Output of a DFT surrogate for possibly hypothetical materials (not first-principles results)

formula & space group & case & functional & remark & result \\
\hline
ordered GaAs0.25P0.75 & P-43m & - & ML-r2SCAN meta-GGA & without LO-TO splitting & highest-frequency Γ mode without LO–TO splitting 366 cm⁻¹ \\
Cs2K2MgIn2As4 & C2/m & - & ML-r2SCAN meta-GGA & - & optical dielectric constant calculated with r2SCAN 6.7 \\
amorphous Ga18Si7Te63Se12 & - & - & ML-r²SCAN+D3 & a learned potential made the glass & formation energy E_f -0.1 eV per atom \\
Na2Rb6Sc12B32I & R-3m & (0001) surface & ML-r2SCAN meta-GGA & - & work function φ 3.0 eV \\
Hg3PF3 & P2_1/m & (0 0 1) surface, from the bulk band edges & ML-HSE06 hybrid DFT & - & ionization potential (IP) 6.3 eV \\
amorphous P37In28Sn27Ga8 oxide & - & - & ML-r²SCAN+rVV10 & a learned potential made the glass & tensile modulus 82 GPa \\
rhombohedral ZnGeO3 (0001)/zircon-type NbBO4 (110) stack & - & - & ML-r²SCAN+rVV10 with HSE06 band edges & - & ΔE_v (ZnGeO3 relative to NbBO4) 2.3 eV \\
K2PdI6 & I4/mmm & - & ML-r²SCAN+rVV10 & - & electron effective mass m* 0.22 m_0 \\
SnBi2Se4 bilayer & - & - & ML-r²SCAN+rVV10 & this method failed a lab check & ideal work of separation 0.30 J m-2 \\
a-Ge0.66Si0.16Ti0.1Bi0.08O1.96 & - & - & ML-r²SCAN+rVV10 & a learned potential made the glass & volumetric mass density 3.8 g/cm^3 \\
Co3Ir & Pmmn & - & ML-r2SCAN meta-GGA & - & G 93 GPa \\
Y2Cd3CoW2N9 & P6_3/m & - & ML-r²SCAN+U and HSE06 & - & optical permittivity ε_opt 6.5 \\